Approximate values from a learned model for known or invented materials (not simulated directly):

* (010) RhAsP surface (P2$_{1}$/c): ML-r2SCAN meta-GGA mean in-plane tensile surface stress 0.3 N/m